| crystal | theory | remark | electron barrier [eV] |
|---|---|---|---|
| P63/mmc Ti3Al(0001) on P63mc CdS(10-10) | ML-r2SCAN+rVV10 with HSE06 band edges | this method failed a lab check | 0.08 |
| TiC(100) (Fm-3m)/GaF3(0001) (R-3c), lattice match 2 | ML-r2SCAN+rVV10 with HSE06 band edges | this method failed a lab check | 1.88 |
| Sr2Nb5O9(001) (P4/mmm)/MgF2(100) (P42/mnm) | ML-r2SCAN+rVV10 with HSE06 band edges | this method failed a lab check | 1.84 |
| HfMo2(110) (Fd-3m)/Gd3Ga5O12(110) (Ia-3d) | ML-r2SCAN+rVV10 with HSE06 band edges | this method failed a lab check; 4f levels left out | 1.01 |
| AuZn(110) (Pm-3m)/La2Pd2O5(111) (P42/m) | ML-r2SCAN+rVV10 with HSE06 band edges | this method failed a lab check | 1.00 |
| SrPd2(110) (Fd-3m)/BiScO3(010) (Cc) | ML-r2SCAN+rVV10 with HSE06 band edges | this method failed a lab check | 0.64 |
| Pt(110) (Fm-3m)/RbLaSe2(10-14) (R-3m), lattice match 2 | ML-r2SCAN+rVV10 with HSE06 band edges | this method failed a lab check | 1.18 |
| PtSb(10-10) (P63/mmc)/SiB3(110) (Imma) | ML-r2SCAN+rVV10 with HSE06 band edges | this method failed a lab check | 1.09 |
| TiN(100) (Fm-3m)/YNiBi(110) (F-43m) | ML-r2SCAN+rVV10 with HSE06 band edges | this method failed a lab check | 0.26 |
| Zr(10-11) (P63/mmc)/NaCl(100) (Fm-3m) | ML-r2SCAN+rVV10 with HSE06 band edges | this method failed a lab check | 1.22 |
| P21/m NbSe3(001) on P63/mmc SrIn2P2(0001) | ML-r2SCAN+rVV10 with HSE06 band edges | this method failed a lab check | 0.80 |
| Fm-3m ErSb(100) on R-3m Bi2GeTe4(0001) | ML-r2SCAN+rVV10 with HSE06 band edges | this method failed a lab check; 4f levels left out | -0.47 |
| Zr(0001) (P63/mmc)/GeSb2Te4(0001) (R-3m) | ML-r2SCAN+rVV10 with HSE06 band edges | this method failed a lab check | -0.05 |
| Pm-3m LuPd(100) on F-43m GaP(110) | ML-r2SCAN+rVV10 with HSE06 band edges | this method failed a lab check | 1.18 |
| P63/mmc Ru(10-10) on P63mc CdSe(10-10) | ML-r2SCAN+rVV10 with HSE06 band edges | this method failed a lab check | -0.03 |
| Im-3m Ta(110) on P63/mmc WS2(0001) | ML-r2SCAN+rVV10 with HSE06 band edges | this method failed a lab check | 0.70 |